| crystal | symmetry | case | method | remark | result |
|---|---|---|---|---|---|
| LiBe4P3 (lithium beryllium phosphide) | I4mm | interstitial Be (Be_i) diffusion, ion charge: 3, path: the easiest | ML-r2SCAN on a learned potential's paths | - | migration barrier 0.43 eV |
| I-42d MgSiAs2 (110)/P4/mmm Ca3BN3 (110) interface | - | - | ML-r2SCAN+rVV10 with HSE06 band edges | - | valence offset (film less substrate) -0.23 eV |
| amorphous N0.6Si0.4O2.3/4H-SiC insulator-semiconductor interface | - | - | ML-r2SCAN with hybrid band edges | a learned potential made the glass; this method failed a lab check | electron barrier 2.33 eV |
| PbTi3Sb2 | P63/mmc | (10-12) surface | ML-r2SCAN meta-GGA | - | surface energy 0.94 J/m2 |